rhombohedral Sr2Ag16Ga (R3m, no. 160) | ML-r2SCAN | figure of merit ρλ along the optimal transport axis: 16.1 ×10⁻¹⁶ Ω m²
cubic Ti3Ni2In3 (F-43m, no. 216) | ML-r2SCAN | universal anisotropic index: 0.104
Ta2Co3Pd3 (Pmmm) | ML-r2SCAN | ⟨ε_2^inter⟩ (800–2500 nm): 26.9
trigonal Rb2Pb2AsP (P3m1, no. 156) | ML-r2SCAN | hydrostatic pressure coefficient of the energy gap: -1 meV/GPa